Approximate values from a learned model for real and hypothetical materials (not first-principles results):

ML-r2SCAN with HSE06's shift gives Si0.62B0.35Al0.03O1.455N0.237 glass (remark: a learned potential made the glass; this method failed a lab check) an estimated Tauc band gap of 6.1 eV.
ML-r2SCAN with HSE06's shift gives Si21Sb16Te63 glass (remark: a learned potential made the glass; this method failed a lab check) an estimated Tauc band gap of 1.0 eV.
ML-r2SCAN with HSE06's shift gives amorphous As18Al11Se43Te28 (remark: a learned potential made the glass; this method failed a lab check) an estimated Tauc band gap of 1.0 eV.
ML-r2SCAN with HSE06's shift predicts that Si0.51La0.49O0.702N0.702 glass (remark: a learned potential made the glass; this method failed a lab check) has an estimated Tauc band gap of 3.8 eV.
ML-r2SCAN with HSE06's shift predicts that 34.2Al2O3-65.8BaO glass (mol%) (remark: a learned potential made the glass; this method failed a lab check) has an estimated Tauc band gap of 4.9 eV.
ML-r2SCAN with HSE06's shift predicts that P4Te96 glass (remark: a learned potential made the glass; this method failed a lab check) has an estimated Tauc band gap of 0.5 eV.
ML-r2SCAN with HSE06's shift gives amorphous Si55Al25Sc10Zn10 oxide (remark: a learned potential made the glass; this method failed a lab check) an estimated Tauc band gap of 6.0 eV.
ML-r2SCAN with HSE06's shift predicts that 75HfO2-14ZrO2-11MgO glass (mol%) (remark: a learned potential made the glass; this method failed a lab check) has an estimated Tauc band gap of 5.4 eV.
ML-r2SCAN with HSE06's shift predicts that amorphous Si58P30Y12 oxide (remark: a learned potential made the glass; this method failed a lab check) has an estimated Tauc band gap of 7.0 eV.
ML-r2SCAN with HSE06's shift predicts that 74.2HfO2-12.4La2O3-13.5TiO2 glass (mol%) (remark: a learned potential made the glass; this method failed a lab check) has an estimated Tauc band gap of 4.5 eV.
ML-r2SCAN with HSE06's shift gives Ge29Te48S23 glass (remark: a learned potential made the glass; this method failed a lab check) an estimated Tauc band gap of 0.7 eV.
ML-r2SCAN with HSE06's shift predicts that Ge17Ga20Se63 glass (remark: a learned potential made the glass; this method failed a lab check) has an estimated Tauc band gap of 1.6 eV.